{"compound": "SnSe2", "space_group": "P-3m1", "system": "interstitial H", "method": "ML-DFT-HSE06", "remark": "further charges may be stable", "(+/0) level relative to the valence band maximum [eV]": 1.31}
{"compound": "TlVO(SO4)2", "space_group": "P212121", "system": "Mo on V's site", "method": "ML-r²SCAN with HSE06 band edges", "remark": "further charges may be stable", "(+/0) level relative to the valence band maximum [eV]": 1.80}
{"compound": "orthorhombic Y2Se3", "space_group": "Fddd, No. 70", "system": "bromine atom occupying a selenium lattice site", "method": "ML-DD-RSH-CAM", "remark": "further charges may be stable", "(+/0) level relative to the valence band maximum [eV]": 2.41}
{"compound": "tetragonal GaBa2PO6", "space_group": "I4/m, No. 87", "system": "missing oxygen atom", "method": "ML-DD-RSH-CAM", "remark": "further charges may be stable", "(+/0) level relative to the valence band maximum [eV]": 3.92}
{"compound": "monoclinic Zr4As2O13", "space_group": "C2, No. 5", "system": "missing oxygen atom", "method": "ML-r²SCAN with HSE06 band edges", "remark": "further charges may be stable", "(+/0) level relative to the valence band maximum [eV]": 2.12}
{"compound": "Rb2NaLuCl6", "space_group": "Fm-3m", "system": "Cl vacancy", "method": "ML-DD-RSH-CAM", "remark": "further charges may be stable", "(+/0) level relative to the valence band maximum [eV]": 6.40}
{"compound": "orthorhombic CdKAs", "space_group": "Pbca, No. 61", "system": "missing arsenic atom", "method": "ML-DFT-HSE06", "remark": "further charges may be stable", "(+/0) level relative to the valence band maximum [eV]": 0.60}
{"compound": "tetragonal VLuO4", "space_group": "I4_1/a, No. 88", "system": "molybdenum atom occupying a vanadium lattice site", "method": "ML-DFT-HSE06", "remark": "further charges may be stable", "(+/0) level relative to the valence band maximum [eV]": 3.30}
{"compound": "triclinic Al2Ru3Si3", "space_group": "P-1, No. 2", "system": "titanium atom occupying an aluminum lattice site", "method": "ML-DFT-HSE06", "remark": "further charges may be stable", "(+/0) level relative to the valence band maximum [eV]": 0.16}
{"compound": "trigonal Nb4Ba5O15", "space_group": "P-3m1, No. 164", "system": "barium interstitial", "method": "ML-r²SCAN with HSE06 band edges", "remark": "further charges may be stable", "(+/0) level relative to the valence band maximum [eV]": 4.08}
{"compound": "Cu2ZnGeSe4", "space_group": "I-4", "system": "P on Ge's site", "method": "ML-DFT-HSE06", "remark": "further charges may be stable", "(+/0) level relative to the valence band maximum [eV]": 0.89}
{"compound": "tetragonal Al2CaSiN4", "space_group": "P4_3, No. 78", "system": "niobium atom occupying a silicon lattice site", "method": "ML-DD-RSH-CAM", "remark": "further charges may be stable", "(+/0) level relative to the valence band maximum [eV]": 3.68}
{"compound": "Cd2SiO4", "space_group": "I-42d", "system": "Si vacancy", "method": "ML-DFT-HSE06", "remark": "further charges may be stable", "(+/0) level relative to the valence band maximum [eV]": 2.13}
{"compound": "monoclinic Al2Sr3As4", "space_group": "C2/c, No. 15", "system": "silicon atom occupying an aluminum lattice site", "method": "ML-DFT-HSE06", "remark": "further charges may be stable", "(+/0) level relative to the valence band maximum [eV]": 1.50}
{"compound": "rhombohedral In6TeO12", "space_group": "R-3, No. 148", "system": "tin atom occupying an indium lattice site", "method": "ML-r²SCAN with HSE06 band edges", "remark": "further charges may be stable", "(+/0) level relative to the valence band maximum [eV]": 2.86}
{"compound": "orthorhombic Hf7Ca4Ge3N16", "space_group": "Fdd2, No. 43", "system": "sulfur atom occupying a nitrogen lattice site", "method": "ML-DFT-HSE06", "remark": "further charges may be stable", "(+/0) level relative to the valence band maximum [eV]": 2.47}
{"compound": "La3PS6", "space_group": "Cmc21", "system": "S on P's site", "method": "ML-DFT-HSE06", "remark": "further charges may be stable", "(+/0) level relative to the valence band maximum [eV]": 0.89}
{"compound": "ZnGeO3", "space_group": "R3c", "system": "Cl on O's site", "method": "ML-DFT-HSE06", "remark": "further charges may be stable", "(+/0) level relative to the valence band maximum [eV]": 3.70}
{"compound": "rhombohedral YCe3Rb4S8", "space_group": "R-3m, No. 166", "system": "rubidium-on-yttrium antisite", "method": "ML-r²SCAN+rVV10 with HSE06 band edges", "remark": "further charges may be stable", "(+/0) level relative to the valence band maximum [eV]": 0.62}
{"compound": "BN", "space_group": "F-43m", "system": "S on N's site", "method": "ML-r²SCAN with HSE06 band edges", "remark": "further charges may be stable", "(+/0) level relative to the valence band maximum [eV]": 5.47}
{"compound": "Mg2OTe", "space_group": "P4/nmm", "system": "F on O's site", "method": "ML-DFT-HSE06", "remark": "further charges may be stable", "(+/0) level relative to the valence band maximum [eV]": 2.19}
{"compound": "hexagonal V3Ba5O12Cl", "space_group": "P6_3/m, No. 176", "system": "hydrogen interstitial defect", "method": "ML-r²SCAN with HSE06 band edges", "remark": "further charges may be stable", "(+/0) level relative to the valence band maximum [eV]": 3.79}
{"compound": "LiNbO3", "space_group": "R3c", "system": "interstitial H", "method": "ML-DFT-HSE06", "remark": "further charges may be stable", "(+/0) level relative to the valence band maximum [eV]": 4.39}
{"compound": "Nb2O5", "space_group": "C2/m", "system": "Cu on Nb's site", "method": "ML-DFT-HSE06", "remark": "further charges may be stable", "(+/0) level relative to the valence band maximum [eV]": 0.56}